Output of a DFT surrogate for known or invented materials:

With ML-r2SCAN+rVV10, we obtain for a lithium tetraiodoaluminate(100) slab in Pnma, orthorhombic (from the bulk band edges) an electron affinity χ of 2.69 eV.
With ML-r2SCAN+rVV10, we obtain for a-Y0.86Zr0.1Mg0.04O0.97N0.38 (remark: a learned potential made the glass) a cation coordination number (mean) of 5.62.